A fitted model's guesses for real and hypothetical materials (not calculations)

Task: estimate the ML-r²SCAN+U result for ZnCr2Si3Rh3O18 (space group P4_2nm, tetragonal).
Answer: bulk modulus −V(∂P/∂V) 247 GPa

Task: estimate the ML-DFT (r2SCAN) result for Ba3S2O9 (space group P6_3/mmc, hexagonal).
Answer: F_vib including zero-point energy at 100 K 75.1 meV per atom

Task: estimate the ML-r²SCAN+rVV10 shifted to the HSE06 gap result for C14H10Cl2Li2 (space group P2_1/c, monoclinic).
Answer: α_dir(589 nm) 0.0 per μm

Q: What does ML-hybrid DFT (HSE06) give for zinc technetium oxide (Zn2TcO4) (space group P4_122, tetragonal)?
A: The normal-incidence reflectance below the band gap is 0.142.